Estimates for ideal, clean interfaces

- P-3m1 Sc2C(01-11)/Im-3m Fe(110): surrogate r²SCAN+rVV10 interfacial work of separation 3.44 J/m²
- Pnma NiGe(101)/P-3m1 SnSe2(0001): surrogate r²SCAN+rVV10 (remark: this method failed a lab check: work of separation) interfacial work of separation 1.18 J/m²
- P-6m2 ZrTe(10-10)/P4mm PbTiO3(100): surrogate r²SCAN+rVV10 (remark: this method failed a lab check: work of separation) interfacial work of separation 0.38 J/m²
- Fm-3m Au(111)/P63/mmc AgCoO2(0001): surrogate r²SCAN+rVV10 (remark: this method failed a lab check: work of separation) interfacial work of separation 2.22 J/m²
- F-43m InP(100)/Pm-3m ScF3(100): surrogate r²SCAN+rVV10 interfacial work of separation 0.96 J/m²
- Fm-3m Ag(100)/P6/mmm YCu5(0001): surrogate r²SCAN+rVV10 interfacial work of separation 2.51 J/m²
- P63/mmc Ta2GaC(0001)/Fm-3m HfN(100): surrogate r²SCAN+rVV10 interfacial work of separation 3.05 J/m²
- C2/m TaAs2(20-1)/Im-3m Cr(110): surrogate r²SCAN+rVV10 interfacial work of separation 3.24 J/m²
- I-43d Bi4Si3O12(110) on P-3m1 BaMg2P2(10-11): surrogate r²SCAN+rVV10 interfacial work of separation 0.91 J/m²
- F-43m BP(110)/Pnma BaCO3(001): surrogate r²SCAN+rVV10 interfacial work of separation 0.35 J/m²
- R-3 Y6WO12(10-11) on P3121 AlPO4(0001): surrogate r²SCAN+rVV10 interfacial work of separation 2.49 J/m²
- Pm-3m ThRh3(100)/Pbam Ru5Si3(100): surrogate r²SCAN+rVV10 interfacial work of separation 4.88 J/m²
- P3121 Te(10-10) on P63mc InN(10-10): surrogate r²SCAN+rVV10 interfacial work of separation 0.95 J/m²
- Fm-3m Co(110)/Fm-3m Pt(111): surrogate r²SCAN+rVV10 interfacial work of separation 4.79 J/m²
- Cmcm ZrSi2(010)/P-3m1 CaMg2As2(0001): surrogate r²SCAN+rVV10 (remark: this method failed a lab check: work of separation) interfacial work of separation 1.71 J/m²
- P21/m PbTi3O7(001)/P-31m SrSb2O6(10-11): surrogate r²SCAN+rVV10 interfacial work of separation 0.92 J/m²